Machine-learning estimates, not calculations

ML-predicted HSE06 gives Sb on Si's site next to interstitial Cr in diamond cubic Si in Fd-3m an association energy (energy released on pairing) for Sb<sub>Si</sub><sup>•</sup> + Cr<sub>i</sub><sup>×</sup> → (Sb<sub>Si</sub>-Cr<sub>i</sub>)<sup>•</sup> of 0.08 eV.
ML-predicted HSE06 predicts that a nearest-neighbor Ge<sub>Al</sub>–Sn<sub>Al</sub> pair in wurtzite AlN has an association energy (energy released on pairing) for E<sub>F</sub> = E<sub>v</sub> + E<sub>g</sub>/2 of -0.55 eV.
ML-estimated HSE06 gives a nearest-neighbor Al<sub>Zr</sub>–Cr<sub>i</sub> pair in monoclinic O<sub>2</sub>Zr in P2<sub>1</sub>/c an association energy (energy released on pairing) for neutral defects of 4.04 eV.
surrogate HSE06 gives a nearest-neighbor Bi<sub>C</sub>–Cl<sub>C</sub> pair in zinc-blende CSi an association energy (energy released on pairing) for Bi<sub>C</sub><sup>×</sup> + Cl<sub>C</sub><sup>•</sup> + e⁻ → (Bi<sub>C</sub>-Cl<sub>C</sub>)<sup>×</sup> of 0.49 eV.
ML-estimated HSE06 predicts that Mg on Hf's site next to Te on O's site in HfZrO4 in Pc (an ordered alloy) has an association energy (energy released on pairing) for n-type limit, E<sub>F</sub> = E<sub>c</sub> of 0.18 eV.
ML-estimated HSE06 predicts that a nearest-neighbor In<sub>Ti</sub>–Mo<sub>Ti</sub> pair in antiferrodistortive O<sub>3</sub>SrTi has an association energy (energy released on pairing) for E<sub>F</sub> = E<sub>v</sub> + E<sub>g</sub>/2 of 0.03 eV.
ML-estimated HSE06 gives interstitial Cl next to interstitial N in anatase TiO2 in I41/amd an association energy (energy released on pairing) for neutral defects of 0.84 eV.
estimated HSE06 gives a nearest-neighbor K<sub>In</sub>–Cu<sub>i</sub> pair in zinc-blende InP an association energy (energy released on pairing) for K<sub>In</sub>′′ + Cu<sub>i</sub><sup>•</sup> → (K<sub>In</sub>-Cu<sub>i</sub>)′ of 0.85 eV.